Estimates for ideal, clean interfaces

{"compound": "NdCd(111)/Au(111) interface", "method": "surrogate r²SCAN+rVV10", "work of separation [J/m²]": 2.7}
{"compound": "TmAu(110)/NaCl(110) interface", "method": "surrogate r²SCAN+rVV10", "remark": "this method failed a lab check: work of separation", "work of separation [J/m²]": 0.7}
{"compound": "P63/mmc Ru(0001) on Pm-3n Mo3Ga(111)", "method": "surrogate r²SCAN+rVV10", "work of separation [J/m²]": 4.8}
{"compound": "NbIr(100)/KInTe₂(211) interface", "method": "surrogate r²SCAN+rVV10", "remark": "this method failed a lab check: work of separation", "work of separation [J/m²]": 2.1}